Surrogate-model predictions

{"compound": "P4/nmm ZrS(001) on top of P-43m Cu3NbS4(100)", "method": "surrogate r2SCAN+rVV10", "remark": "this method failed a lab check: work of separation", "interface separation energy [J/m^2]": 0.68}
{"compound": "Pm-3m FeRh(111) on top of P63/mmc ScTe(10-13)", "method": "surrogate r2SCAN+rVV10", "interface separation energy [J/m^2]": 2.92}
{"compound": "Cmcm InPO4(011) on Fm-3m BaSe(100)", "method": "surrogate r2SCAN+rVV10", "interface separation energy [J/m^2]": 0.86}
{"compound": "I4/mmm Ca4As2O(101) on top of Pnnm CaCl2(100)", "method": "surrogate r2SCAN+rVV10", "interface separation energy [J/m^2]": 0.58}
{"compound": "Pnma Nb2C(100) on top of P-62m TaN(11-20)", "method": "surrogate r2SCAN+rVV10", "interface separation energy [J/m^2]": 3.28}
{"compound": "Pnma SrNbO3(100) on top of Pm-3m SrZrO3(110)", "method": "surrogate r2SCAN+rVV10", "remark": "this method failed a lab check: work of separation", "interface separation energy [J/m^2]": 2.93}
{"compound": "Fm-3m PtIn2(110) on top of Fddd TiGe2(001)", "method": "surrogate r2SCAN+rVV10", "interface separation energy [J/m^2]": 2.08}
{"compound": "P42/mnm Bi2MgO6(110) on top of Pm-3m CsPbF3(110)", "method": "surrogate r2SCAN+rVV10", "interface separation energy [J/m^2]": 1.23}